# Surrogate-model predictions for materials that may not exist

SnPdZrS₃ in P2₁/m by ML-r2SCAN meta-GGA -> Debye temperature 221 K